ML-r²SCAN with HSE06's shift predicts that glassy 68.4HfO₂-27Ga₂O₃-4.6Y₂O₃ (mol%) (remark: a learned potential made the glass; this method failed a lab check) has a predicted Tauc bandgap Eg of 5.0 eV.
ML-r²SCAN with HSE06's shift predicts that glassy 44.2ZrO₂-39.5SiO₂-16.3Al₂O₃ (mol%) (remark: a learned potential made the glass; this method failed a lab check) has a predicted Tauc bandgap Eg of 5.5 eV.
ML-r²SCAN with HSE06's shift gives glassy Fe₅₀Ge₁₇Te₃₃ (remark: a learned potential made the glass; this method failed a lab check) a predicted Tauc bandgap Eg of 1.6 eV.
ML-r²SCAN with HSE06's shift predicts that amorphous Si56Nb21Al18Y5 oxide (remark: a learned potential made the glass; this method failed a lab check) has a predicted Tauc bandgap Eg of 4.7 eV.
ML-r²SCAN with HSE06's shift predicts that amorphous Ge41Se52Te7 (remark: a learned potential made the glass; this method failed a lab check) has a predicted Tauc bandgap Eg of 1.1 eV.
ML-r²SCAN with HSE06's shift gives glassy 58.1Ga₂O₃-32.4K₂O-9.5TeO₂ (mol%) (remark: a learned potential made the glass; this method failed a lab check) a predicted Tauc bandgap Eg of 3.6 eV.
ML-r²SCAN with HSE06's shift predicts that glassy Sc₀.₅₅Ca₀.₃₁B₀.₁₄O₀.₄₃₈N₀.₆₀₅ (remark: a learned potential made the glass; this method failed a lab check) has a predicted Tauc bandgap Eg of 3.2 eV.
ML-r²SCAN with HSE06's shift predicts that glassy 58BaO-42ZnO (mol%) (remark: a learned potential made the glass; this method failed a lab check) has a predicted Tauc bandgap Eg of 3.3 eV.
ML-r²SCAN with HSE06's shift gives glassy Si₉Se₂₇Ta₆₄ (remark: a learned potential made the glass; this method failed a lab check) a predicted Tauc bandgap Eg of 2.6 eV.
ML-r²SCAN with HSE06's shift gives glassy 42GeO₂-33WO₃-25HfO₂ (mol%) (remark: a learned potential made the glass; this method failed a lab check) a predicted Tauc bandgap Eg of 4.4 eV.
ML-r²SCAN with HSE06's shift predicts that glassy Si₅₃As₁₉Se₈Te₂₀ (remark: a learned potential made the glass; this method failed a lab check) has a predicted Tauc bandgap Eg of 1.2 eV.
ML-r²SCAN with HSE06's shift predicts that glassy 78.9SiO₂-11.1Na₂O-10ZrO₂ (mol%) (remark: a learned potential made the glass; this method failed a lab check) has a predicted Tauc bandgap Eg of 6.0 eV.
ML-r²SCAN with HSE06's shift gives glassy Ge₁₉Si₈S₃₀Te₄₃ (remark: a learned potential made the glass; this method failed a lab check) a predicted Tauc bandgap Eg of 0.8 eV.
ML-r²SCAN with HSE06's shift predicts that amorphous Ge13S46Ga41 (remark: a learned potential made the glass; this method failed a lab check) has a predicted Tauc bandgap Eg of 1.6 eV.
ML-r²SCAN with HSE06's shift predicts that glassy Si₀.₆₉La₀.₃₁O₁.₀₂₁N₀.₅₅ (remark: a learned potential made the glass; this method failed a lab check) has a predicted Tauc bandgap Eg of 4.7 eV.
ML-r²SCAN with HSE06's shift gives glassy Sb₄₁Ge₃₃S₂₆ (remark: a learned potential made the glass; this method failed a lab check) a predicted Tauc bandgap Eg of 0.3 eV.
ML-r²SCAN with HSE06's shift predicts that amorphous As4Te66Ge30 (remark: a learned potential made the glass; this method failed a lab check) has a predicted Tauc bandgap Eg of 0.5 eV.
ML-r²SCAN with HSE06's shift predicts that amorphous Sc57Hf43 oxynitride with 13% N (remark: a learned potential made the glass; this method failed a lab check) has a predicted Tauc bandgap Eg of 4.1 eV.
ML-r²SCAN with HSE06's shift gives glassy 39.3HfO₂-38ZrO₂-11.7La₂O₃-11Lu₂O₃ (mol%) (remark: a learned potential made the glass; this method failed a lab check) a predicted Tauc bandgap Eg of 5.3 eV.
ML-r²SCAN with HSE06's shift gives glassy 34.3Al₂O₃-60.1HfO₂-5.6Lu₂O₃ (mol%) (remark: a learned potential made the glass; this method failed a lab check) a predicted Tauc bandgap Eg of 5.8 eV.
ML-r²SCAN with HSE06's shift gives glassy Ge₃₀In₂₁Te₄₉ (remark: a learned potential made the glass; this method failed a lab check) a predicted Tauc bandgap Eg of 0.4 eV.
ML-r²SCAN with HSE06's shift gives glassy 46.9ZrO₂-41.3TiO₂-11.7Nb₂O₅ (mol%) (remark: a learned potential made the glass; this method failed a lab check) a predicted Tauc bandgap Eg of 4.2 eV.
ML-r²SCAN with HSE06's shift gives glassy 97SiO₂-3ZrO₂ (mol%) (remark: a learned potential made the glass; this method failed a lab check) a predicted Tauc bandgap Eg of 6.7 eV.
ML-r²SCAN with HSE06's shift gives glassy Zr₀.₆₆Hf₀.₃₄O₀.₈₇₈N₀.₇₄₈ (remark: a learned potential made the glass; this method failed a lab check) a predicted Tauc bandgap Eg of 3.1 eV.